Surrogate-model predictions

estimated DFT-HSE06 gives interstitial Co next to interstitial Cr in α-quartz GeO2 (space group P3121) a binding energy for EF at the CBM (> 0 is attractive) of 1.11 eV.
ML-predicted DFT-HSE06 gives the W_{Hf}-P_{Hf} associate in monoclinic HfZrO4 (space group Pc) (ordered alloy) a binding energy for neutral defects (> 0 is attractive) of 0.33 eV.
ML-estimated DFT-HSE06 predicts that the O_{i}-K_{Al} associate in alpha-Al2O3 has a binding energy for K_{Al}^{-} + O_{i}^{0} → (K_{Al}-O_{i})^{-} (> 0 is attractive) of 1.64 eV.
surrogate DFT-HSE06 predicts that Ga on Zn's site next to a vacancy of Se in zinc-blende ZnSe (space group F-43m) has a binding energy for EF at the CBM (> 0 is attractive) of 1.36 eV.
estimated DFT-HSE06 predicts that the Co_{i}-Na_{Zn} associate in ZnO has a binding energy for EF at midgap (> 0 is attractive) of 1.36 eV.
surrogate DFT-HSE06 gives the Mg_{Ga}-Cu_{Ga} associate in beta-Ga2O3 a binding energy for Cu_{Ga}^{2-} + Mg_{Ga}^{-} → (Cu_{Ga}-Mg_{Ga})^{3-} (> 0 is attractive) of -0.74 eV.
ML-estimated DFT-HSE06 predicts that the Cu_{i}-W_{Sc} associate in cubic Sc2O3 (space group Ia-3) has a binding energy for W_{Sc}^{+} + Cu_{i}^{+} → (W_{Sc}-Cu_{i})^{2+} (> 0 is attractive) of 0.28 eV.
ML-estimated DFT-HSE06 gives the Sn_{In}-Se_{O} associate in monoclinic InGaZnO4 (space group P2/m) (ordered alloy) a binding energy for EF at the CBM (> 0 is attractive) of -0.1 eV.
surrogate DFT-HSE06 predicts that C on O's site next to interstitial Co in HfO2 (space group Pca21) has a binding energy for C_{O}^{0} + Co_{i}^{+} → (C_{O}-Co_{i})^{+} (> 0 is attractive) of 1.68 eV.
surrogate DFT-HSE06 gives the Co_{i}-Vac_{O} associate in monoclinic ZrO2 a binding energy for Vac_{O}^{+} + Co_{i}^{+} → (Vac_{O}-Co_{i})^{2+} (> 0 is attractive) of 0.5 eV.
ML-predicted DFT-HSE06 gives the Sn_{Ge}-Hf_{Si} associate in zinc-blende SiGe (space group F-43m) (ordered alloy) a binding energy for EF at the CBM (> 0 is attractive) of 0.05 eV.
surrogate DFT-HSE06 gives the Sn_{Si}-N_{O} associate in hafnon (HfSiO4) a binding energy for EF at the CBM (> 0 is attractive) of -2.34 eV.
ML-DFT-HSE06 predicts that the K_{i}-Al_{Si} associate in β-Si3N4 has a binding energy for Al_{Si}^{0} + K_{i}^{+} → (Al_{Si}-K_{i})^{+} (> 0 is attractive) of 0.28 eV.
ML-estimated DFT-HSE06 predicts that the Ga_{La}-As_{La} associate in rhombohedral perovskite LaAlO3 has a binding energy for neutral defects (> 0 is attractive) of 0.47 eV.
ML-DFT-HSE06 gives Be on In's site next to Cl on O's site in bixbyite In2O3 (space group Ia-3) a binding energy for Be_{In}^{+} + Cl_{O}^{+} → (Be_{In}-Cl_{O})^{2+} (> 0 is attractive) of 0.54 eV.
estimated DFT-HSE06 predicts that the Na_{i}-Cu_{i} associate in Si has a binding energy for EF at the CBM (> 0 is attractive) of 0.37 eV.